Machine-learning estimates, not calculations

{"formula": "Sr(001)/BaF₂(110) stack", "xc": "ML-predicted r²SCAN+rVV10", "remark": "this method failed a lab check: a work of adhesion's change between two substrates", "work of separation [J/m²]": 0.65}
{"formula": "Ia-3 In₂O₃(110)/Pnma YAlO₃(001) interface", "xc": "ML-predicted r²SCAN+rVV10", "work of separation [J/m²]": 2.17}
{"formula": "Pm-3m ScRh₃(111)/I4/mmm Li₂CN₂(101) interface", "xc": "ML-predicted r²SCAN+rVV10", "remark": "this method failed a lab check: work of separation", "work of separation [J/m²]": 0.96}
{"formula": "Fd-3m C(100)/P4/nmm Ba₂OTe(001) interface", "xc": "ML-predicted r²SCAN+rVV10", "work of separation [J/m²]": 0.57}
{"formula": "I4₁/amd WB(001)/I4₁/a ZrGeO₄(001) interface", "xc": "ML-predicted r²SCAN+rVV10", "remark": "this method failed a lab check: work of separation", "work of separation [J/m²]": 1.18}
{"formula": "Cmcm CaAg(001)/P6₃/mmc Nb₂AlC(0001) interface", "xc": "ML-predicted r²SCAN+rVV10", "work of separation [J/m²]": 2.47}
{"formula": "Fm-3m TbAs(100)/Fm-3m Ca(100) interface", "xc": "ML-predicted r²SCAN+rVV10", "work of separation [J/m²]": 1.81}
{"formula": "Ni(001)/V₂O₅(001) stack", "xc": "ML-predicted r²SCAN+rVV10", "remark": "this method failed a lab check: a work of adhesion's change between two substrates", "work of separation [J/m²]": 1.34}
{"formula": "Pa-3 PtP2(110) on F-43m LiAlSi(110)", "xc": "ML-predicted r²SCAN+rVV10", "work of separation [J/m²]": 2.36}
{"formula": "P4/mbm Hf₃Si₂(110)/R-3 Mo₃Te₄(01-12) interface", "xc": "ML-predicted r²SCAN+rVV10", "work of separation [J/m²]": 2.33}
{"formula": "P42/mnm MoO2(101) on Immm CsS(011)", "xc": "ML-predicted r²SCAN+rVV10", "remark": "this method failed a lab check: work of separation", "work of separation [J/m²]": 0.5}
{"formula": "Pm-3m VRh₃(100)/Ima2 Sr₂In₂O₅(100) interface", "xc": "ML-predicted r²SCAN+rVV10", "remark": "this method failed a lab check: work of separation", "work of separation [J/m²]": 2.83}
{"formula": "F-43m CdTe(110)/P3₂21 CaIr₂P₂(10-10) interface", "xc": "ML-predicted r²SCAN+rVV10", "work of separation [J/m²]": 0.95}
{"formula": "Fm-3m Th(111) on Pnnm RuSb2(010)", "xc": "ML-predicted r²SCAN+rVV10", "remark": "this method failed a lab check: work of separation", "work of separation [J/m²]": 2.46}
{"formula": "Cmc2₁ WP₂(021)/I-42d CuGaS₂(101) interface", "xc": "ML-predicted r²SCAN+rVV10", "remark": "this method failed a lab check: work of separation", "work of separation [J/m²]": 0.88}
{"formula": "Pm-3m LaMg(100)/Im-3m Ta(110) interface", "xc": "ML-predicted r²SCAN+rVV10", "work of separation [J/m²]": 2.49}
{"formula": "P4₂/mnm ZnF₂(110)/Cmc2₁ Ag₂GeS₃(110) interface", "xc": "ML-predicted r²SCAN+rVV10", "work of separation [J/m²]": 0.63}
{"formula": "Pm-3m Ni₃Ge(100)/P2/c GdTaO₄(11-1) interface", "xc": "ML-predicted r²SCAN+rVV10", "remark": "this method failed a lab check: work of separation", "work of separation [J/m²]": 1.59}
{"formula": "Pm-3n V₃Si(110)/Amm2 KNbO₃(010) interface", "xc": "ML-predicted r²SCAN+rVV10", "remark": "this method failed a lab check: work of separation", "work of separation [J/m²]": 2.26}
{"formula": "R-3m CaCN₂(01-12)/Fm-3m CdF₂(110) interface", "xc": "ML-predicted r²SCAN+rVV10", "work of separation [J/m²]": 1.5}
{"formula": "C2/m Ni₃Sn₄(100)/P4/mbm RbAlF₄(100) interface", "xc": "ML-predicted r²SCAN+rVV10", "remark": "this method failed a lab check: work of separation", "work of separation [J/m²]": 0.5}
{"formula": "Ce(111)/polar orthorhombic hafnia-type ZrO₂(100) stack", "xc": "ML-predicted r²SCAN+rVV10", "remark": "this method failed a lab check: a work of adhesion's change between two substrates", "work of separation [J/m²]": 2.06}
{"formula": "Im-3m Fe(110)/I4/mmm In(110) interface", "xc": "ML-predicted r²SCAN+rVV10", "work of separation [J/m²]": 2.44}
{"formula": "Pm-3m CsCl(100)/P-43m Cu₃TaTe₄(100) interface", "xc": "ML-predicted r²SCAN+rVV10", "work of separation [J/m²]": 0.48}